# Approximate values from a learned model for known or invented materials (not first-principles results)

We ran ML-DFT-r2SCAN on YBa$_2$SbO$_6$ [C2/m] and found that its bulk modulus is 141 GPa.
We ran ML-DFT-HSE06 on Ni vacancy in ScZrCoNiAs2 [R3m] (remark: further charges may be stable) and found that its (0/1-) thermodynamic transition level above the valence band edge is 0.4 eV.
When melt-quenched amorphous SnTeSe (atomic ratio Sn:Te:Se = 33:55:12) is calculated with ML-r2SCAN+rVV10 (remark: a learned potential made the glass), the density ρ is 5.8 g/cm3.
We ran ML-DFT-HSE06 on the (101) surface plane of Cd$_3$ZnMg$_4$Cl$_{16}$ [P2] (from the bulk band edges) and found that its E$_{vac}$ − E$_{VBM}$ is 8.8 eV.
When P42/mnm TaO2(100) on P63/mmc InSe(0001) is calculated with ML-r2SCAN+rVV10 with HSE06 band edges (remark: this method failed a lab check), the electron Schottky barrier is 0.0 eV.
When a Zn$_x$Cd$_{1-x}$Se (x = 0.5625)/Zn$_x$Mg$_{1-x}$Se (x = 0.75) heterostructure (substrate: Ge(110)) is calculated with ML-HSE06 + spin-orbit coupling (remark: this method failed a lab check), the CBO (second layer − the first layer) is 0.4 eV.
We ran ML-r2SCAN+rVV10 on Cu$_2$CrPb [R3m] (remark: without LO-TO splitting) and found that its ω$_{max}$(Γ) is 228 cm^-1.
When the (010) surface plane of Mg$_2$HgO$_3$ [C2/c] (from the bulk band edges) is calculated with ML-DFT-r2SCAN, the E$_{vac}$ − E$_{VBM}$ is 5.3 eV.